Estimates for ideal, clean interfaces

Calculations on a scandium(0001) coating on tantalum hemicarbide (01−12) with ML-estimated r2SCAN+rVV10 (remark: this method has passed no lab check, and failed one on pairs that react) yield a work of interfacial separation per unit area of 3.6 J/m².
With ML-estimated r2SCAN+rVV10, we obtain for the vanadium(100)/calcium selenide (100) interface (remark: this method failed a lab check: work of separation) an interface separation energy of 1 J/m².
With ML-estimated r2SCAN+rVV10, we obtain for Fd-3m TiW(110) [bcc (110)] on Pm-3m TaIr3(110) an interface separation energy of 5.8 J/m².
With ML-estimated r2SCAN+rVV10, we obtain for the dinickel boride (101)/CsAgO(100) interface (remark: this method failed a lab check: work of separation) an interface separation energy of 0.9 J/m².
With ML-estimated r2SCAN+rVV10, we obtain for Fm-3m LuS(100) on R-3m KErS2(10-11) (remark: this method failed a lab check: work of separation) an interface separation energy of 0.8 J/m².
With ML-estimated r2SCAN+rVV10, we obtain for the Ti5Se4(100)/lithium zinc nitride (110) interface (remark: this method failed a lab check: work of separation) an interface separation energy of 1.2 J/m².
With ML-estimated r2SCAN+rVV10, we obtain for the nickel monoboride (010)/ruthenium diantimonide (010) interface (remark: this method failed a lab check: work of separation) an interface separation energy of 1.5 J/m².
With ML-estimated r2SCAN+rVV10, we obtain for an iridium(001) coating on niobium monoboride (111) (remark: this method has passed no lab check, and failed one on pairs that react) a work of interfacial separation per unit area of 6.1 J/m².
Calculations on the molybdenum phosphide (10-11)/tetragonal barium titanate (100) interface with ML-estimated r2SCAN+rVV10 (remark: this method failed a lab check: work of separation) yield an interface separation energy of 1.9 J/m².
With ML-estimated r2SCAN+rVV10, we obtain for the YAg(111)/thorium dioxide (111) interface (remark: this method failed a lab check: work of separation) an interface separation energy of 1.2 J/m².
Calculations on a copper(111) coating on yttrium fluoride (111) with ML-estimated r2SCAN+rVV10 (remark: this method failed a lab check: a work of adhesion's change between two substrates) yield a work of interfacial separation per unit area of 0.5 J/m².
With ML-estimated r2SCAN+rVV10, we obtain for an aluminum(111) coating on Sn-ended strontium stannate (010) (remark: this method failed a lab check: a work of adhesion's change between two substrates) a work of interfacial separation per unit area of 2 J/m².
Calculations on the dicobalt boride (110)/t-HfO2(001) interface with ML-estimated r2SCAN+rVV10 (remark: this method failed a lab check: work of separation) yield an interface separation energy of 2.2 J/m².
Calculations on the Ti9Se2(100)/CaIn2P2(0001) interface with ML-estimated r2SCAN+rVV10 (remark: this method failed a lab check: work of separation) yield an interface separation energy of 2.6 J/m².
With ML-estimated r2SCAN+rVV10, we obtain for Pm-3m YMg(100) on P63/mmc Be(0001) an interface separation energy of 2.7 J/m².
Calculations on the yttrium diboride (10-11)/LuIr2(110) interface with ML-estimated r2SCAN+rVV10 yield an interface separation energy of 3.5 J/m².